triclinic KSrP3O9 (P-1) was studied in ML-DFT (r2SCAN), where its minimum lattice contribution to the thermal conductivity equals 1.0 W/m-K.
Within ML-DFT (r2SCAN), trigonal Hf8GaMo4P3 (P-3m1) (remark: probably metallic, and in good metals electrons carry most of the heat) is found to have a minimum lattice contribution to the thermal conductivity of 0.83 W/m-K.
Within ML-DFT (r2SCAN), tetragonal RhMg2 (P4/mmm) (remark: probably metallic, and in good metals electrons carry most of the heat) is found to have a minimum lattice contribution to the thermal conductivity of 1.0 W/m-K.
orthorhombic Zr3PN (Cmcm) was studied in ML-DFT (r2SCAN) (remark: probably metallic, and in good metals electrons carry most of the heat), where its minimum lattice contribution to the thermal conductivity equals 1.3 W/m-K.
triclinic Ho4Ni2Pd3Pt3 (P1) was studied in ML-DFT (r2SCAN) (remark: probably metallic, and in good metals electrons carry most of the heat), where its minimum lattice contribution to the thermal conductivity equals 0.61 W/m-K.
monoclinic C6H4BrZnNO2 (C2/c) was studied in ML-r2SCAN+rVV10, where its minimum lattice contribution to the thermal conductivity equals 0.70 W/m-K.
Within ML-DFT (r2SCAN), orthorhombic Th2Cu2Sn (Cmmm) (remark: probably metallic, and in good metals electrons carry most of the heat) is found to have a minimum lattice contribution to the thermal conductivity of 0.51 W/m-K.
Within ML-DFT (r2SCAN), SrGa2Al (Pnma) (remark: probably metallic, and in good metals electrons carry most of the heat) is found to have a minimum lattice contribution to the thermal conductivity of 0.75 W/m-K.
Within ML-DFT (r2SCAN), Mg3Ta2N4 (R-3m) (remark: probably metallic, and in good metals electrons carry most of the heat) is found to have a minimum lattice contribution to the thermal conductivity of 1.6 W/m-K.
Within ML-DFT (r2SCAN), orthorhombic Na7Sr4Y4PO20 (P212121) is found to have a minimum lattice contribution to the thermal conductivity of 1.2 W/m-K.
Within ML-DFT (r2SCAN), orthorhombic TiFe5Ga7 (Imm2) (remark: probably metallic, and in good metals electrons carry most of the heat) is found to have a minimum lattice contribution to the thermal conductivity of 1.1 W/m-K.
tetragonal Dy2NiSe2 (P-4) was studied in ML-DFT (r2SCAN), where its minimum lattice contribution to the thermal conductivity equals 0.62 W/m-K.
cubic tellurium trioxide (TeO3) (Pm-3m) was studied in ML-DFT (r2SCAN), where its minimum lattice contribution to the thermal conductivity equals 1.8 W/m-K.
MgPd6In5 (Cmmm) was studied in ML-DFT (r2SCAN) (remark: probably metallic, and in good metals electrons carry most of the heat), where its minimum lattice contribution to the thermal conductivity equals 0.68 W/m-K.
MgPd2Ni (P4/mmm) was studied in ML-DFT (r2SCAN) (remark: probably metallic, and in good metals electrons carry most of the heat), where its minimum lattice contribution to the thermal conductivity equals 0.9 W/m-K.
Within ML-DFT (r2SCAN), trigonal ScAl3C2Se2 (P-3m1) is found to have a minimum lattice contribution to the thermal conductivity of 1.1 W/m-K.
Sc2Co4Pt2C (I4/mmm) was studied in ML-DFT (r2SCAN) (remark: probably metallic, and in good metals electrons carry most of the heat), where its minimum lattice contribution to the thermal conductivity equals 1.1 W/m-K.
Within ML-r2SCAN+rVV10, SbTiS3 (Pnma) (remark: probably metallic, and in good metals electrons carry most of the heat) is found to have a minimum lattice contribution to the thermal conductivity of 0.66 W/m-K.
CaCrRhSb2 (I-4m2) was studied in ML-DFT (r2SCAN) (remark: probably metallic, and in good metals electrons carry most of the heat), where its minimum lattice contribution to the thermal conductivity equals 0.58 W/m-K.
Within ML-r2SCAN+rVV10, monoclinic Sr6Ga6SnTe15 (P21) is found to have a minimum lattice contribution to the thermal conductivity of 0.36 W/m-K.
Within ML-DFT (r2SCAN), Fr2AgF4 (I4/mmm) (remark: probably metallic, and in good metals electrons carry most of the heat) is found to have a minimum lattice contribution to the thermal conductivity of 0.40 W/m-K.
Within ML-DFT (r2SCAN), monoclinic Au8MnAg2 (C2/m) (remark: probably metallic, and in good metals electrons carry most of the heat) is found to have a minimum lattice contribution to the thermal conductivity of 0.48 W/m-K.
orthorhombic Li2SnWN4 (Cmcm) was studied in ML-DFT (r2SCAN), where its minimum lattice contribution to the thermal conductivity equals 1.2 W/m-K.
Within ML-DFT (r2SCAN), orthorhombic BaNi2Zn3 (Cmcm) (remark: probably metallic, and in good metals electrons carry most of the heat) is found to have a minimum lattice contribution to the thermal conductivity of 0.64 W/m-K.